Properties predicted by machine learning.

Calculations on Y3NbAlIn [P-3m1] with ML-r²SCAN (remark: probably metallic, and in good metals electrons carry most of the heat) yield a κL,min of 0.613 W/(m·K).